# Values estimated by a neural network for known or invented materials (not simulated directly)

We ran ML-r2SCAN on Mg2TiRh3 [Cmmm] and found that its plasma energy is 4.48 eV.

When Ni2SbPd6Rh2 [#12] is calculated with ML-r2SCAN, the plasma energy is 3.63 eV.

We ran ML-r2SCAN on MgTa4Ru5 [#123] and found that its plasma energy is 3.53 eV.

When BaAg3Ga2 [#191] is calculated with ML-r2SCAN, the plasma energy is 5.05 eV.

We ran ML-r2SCAN on W8CuAu3 [P4/mmm] and found that its plasma energy is 4.34 eV.

We ran ML-r²SCAN, from the Fermi surface on La2ZrV2Zn9Cu [Immm] and found that its directionally averaged Drude plasma energy is 2.02 eV.

When Ca2Pd4GaGe3 [#115] is calculated with ML-r2SCAN, the plasma energy is 5.03 eV.

We ran ML-r²SCAN, from the Fermi surface on Ti12Nb12Sn7B6P5 [#3] and found that its directionally averaged Drude plasma energy is 2.09 eV.

When Ba4PtSi3 [#25] is calculated with ML-r2SCAN, the plasma energy is 2.08 eV.

When La6Mg2Al [#71] is calculated with ML-r2SCAN, the plasma energy is 1.73 eV.

We ran ML-r2SCAN on Mn8Cu15Ni5Pt4 [#82] and found that its plasma energy is 3.82 eV.

We ran ML-r2SCAN on Ba3Ir2Mg4 [#12] and found that its plasma energy is 2.59 eV.

We ran ML-r2SCAN on TaY4Fe3 [Pmmm] and found that its plasma energy is 2.51 eV.

We ran ML-r²SCAN+rVV10 on AgTe4S7 [Cm] and found that its plasma energy is 1.61 eV.

When AuGe2S2 [#12] is calculated with ML-r²SCAN+rVV10, the plasma energy is 2.50 eV.

When SiPd4Zn8 [#139] is calculated with ML-r2SCAN, the plasma energy is 5.49 eV.

When YAg6P2 [#123] is calculated with ML-r2SCAN, the plasma energy is 4.60 eV.

We ran ML-r2SCAN on NiNbAs [#62] and found that its plasma energy is 1.98 eV.

When Sc6Rh3Te2 [#12] is calculated with ML-r2SCAN, the plasma energy is 2.11 eV.

When TiNiGe [#129] is calculated with ML-r2SCAN, the plasma energy is 1.70 eV.

We ran ML-r²SCAN, from the Fermi surface on Na2Ni3Ge4 [P-3m1] and found that its directionally averaged Drude plasma energy is 4.46 eV.

When PuV6Ga8Au3 [#7] is calculated with ML-r2SCAN, the plasma energy is 1.66 eV.

We ran ML-r2SCAN on Pd2Cu5Zn [Pbam] and found that its plasma energy is 5.93 eV.

We ran ML-r2SCAN on Ba3Pt9SbP2 [P-3m1] and found that its plasma energy is 3.00 eV.

We ran ML-r2SCAN on Th2CAs [P63/mmc] and found that its plasma energy is 3.12 eV.

We ran ML-r2SCAN on ordered Sr0.6Ca0.4ZnGe [#187] and found that its plasma energy is 1.90 eV.

We ran ML-r2SCAN on MnGa3 [#136] and found that its plasma energy is 1.83 eV.

When Ti2NiPtZn2Al2 [#115] is calculated with ML-r2SCAN, the plasma energy is 1.98 eV.

We ran ML-r²SCAN+rVV10 on Zr4TaNb7Te24 [C2/m] and found that its plasma energy is 1.86 eV.

We ran ML-r2SCAN on Nb3W [#65] and found that its plasma energy is 7.93 eV.

When Hf2Pt3Cu2 [#12] is calculated with ML-r2SCAN, the plasma energy is 3.85 eV.

We ran ML-r2SCAN on Ca3Ir3Ge [#12] and found that its plasma energy is 2.59 eV.